Surrogate-model predictions

crystal & functional & remark & work of separation [J/m²] \\
\hline
β′-NbRu (111)/tetragonal Tb$_{2}$O$_{2}$Te (101) junction & ML-r2SCAN+rVV10 & this method failed a lab check: work of separation & 2.12 \\
SrMoO$_{4}$ (001) covered by In (101) & ML-r2SCAN+rVV10 & this method failed a lab check: a work of adhesion's change between two substrates & 0.41 \\